Surrogate-model predictions

Task: estimate the ML-estimated r2SCAN+rVV10 result for R-3m Sb(0001) on P63/mmc Tm(0001).
Answer: work of separation 1.8 J/m²

Q: What does ML-estimated r2SCAN+rVV10 give for Rb2Se (111) [Fm-3m] on SrCO3 (100) [Pnma]?
A: The work of separation is 0.3 J/m².

Q: What does ML-estimated r2SCAN+rVV10 give for Zr3Al3C5 (0001) [P6_3/mmc] on Nb5Ge3 (101) [I4/mcm]?
A: The work of separation is 2.8 J/m².

Task: estimate the ML-estimated r2SCAN+rVV10 result for WC (10-11) [P-6m2] on W2C (111) [Pbcn].
Answer: work of separation 5.2 J/m²

Q: What does ML-estimated r2SCAN+rVV10 give for NiMnSb (100) [F-43m] on PtCoO2 (0001) [R-3m]?
A: The work of separation is 5 J/m².

Q: What does ML-estimated r2SCAN+rVV10 give for Pm-3n Nb3Ge(100) on Pm-3m YZn(110)?
A: The work of separation is 3.2 J/m².

Task: estimate the ML-estimated r2SCAN+rVV10 result for TiAl (101) on top of TaN (10−11) (ε-TaN structure) (remark: this method has passed no lab check, and failed one on pairs that react).
Answer: work of separation 3.5 J/m²

Task: estimate the ML-estimated r2SCAN+rVV10 result for Sb2Te3 (0001) [R-3m] on NdN (100) [Fm-3m].
Answer: work of separation 0.7 J/m²